These calculated values have been blurred a little, so none is exact

Crystal, Space group, Case, Method, Result
α-Al2O3, "R-3c, rhombohedral", (La_Al + Si_Al) complex, approximate DFT-HSE06, complex binding energy (positive if bound) for La_Al•• + Si_Al• ⇌ (La_Al–Si_Al)••• -0.47 eV
monoclinic HfO2, -, (Al_Hf + Nb_Hf) complex, approximate DFT-HSE06, complex binding energy (positive if bound) for neutral defects 3.36 eV